At the ML-r2SCAN level, Y₃Cu₂Si₃NiO₁₂ (space group Imma, No. 74) shows a Debye temperature (ΘD) of 532 K. At the ML-r²SCAN+U level, Ba₂CuO₄ (space group R3m, No. 160) shows a Debye temperature (ΘD) of 310 K. At the ML-r2SCAN level, Si2TcC7N19 (space group Pnma) shows a Debye temperature (ΘD) of 350 K. At the ML-r2SCAN level, Sc5Ti8CoNiAu (space group P2) shows a Debye temperature (ΘD) of 350 K. At the ML-r2SCAN level, LiMnCuGeTe₄ (space group Pm, No. 6) shows a Debye temperature (ΘD) of 181 K. According to ML-r2SCAN, BaSr2PdO5 (space group Immm) has a Debye temperature (ΘD) of 423 K. According to ML-r2SCAN, Ag₂Sc₂HfSe₆ (space group P3̄1m, No. 162) has a Debye temperature (ΘD) of 218 K. At the ML-r2SCAN level, HfZn₂Cd (space group P4/mmm, No. 123) shows a Debye temperature (ΘD) of 279 K. At the ML-r2SCAN level, Mg₆InGa₅Ag₄ (space group P4/mmm, No. 123) shows a Debye temperature (ΘD) of 220 K. At the ML-r2SCAN level, Ti₂Mn₂Ir₂ZnAl (space group P4̄m2, No. 115) shows a Debye temperature (ΘD) of 339 K. According to ML-r2SCAN, Sc₄Rh₃Pt (space group P4/mmm, No. 123) has a Debye temperature (ΘD) of 306 K. At the ML-r²SCAN+U level, Ca₄Ni₃B₁₂S₃O₅ (space group P1̄, No. 2) shows a Debye temperature (ΘD) of 602 K. According to ML-r²SCAN+rVV10, Ra₃Te₂Se (space group Immm, No. 71) has a Debye temperature (ΘD) of 160 K. According to ML-r2SCAN, SrY₅Al₂Ga₅ (space group Fmmm, No. 69) has a Debye temperature (ΘD) of 333 K. At the ML-r2SCAN level, NiRu₆₃ (space group Fmm2, No. 42) shows a Debye temperature (ΘD) of 557 K. At the ML-r2SCAN level, La3Rh2Ga (space group P4/mmm) shows a Debye temperature (ΘD) of 158 K.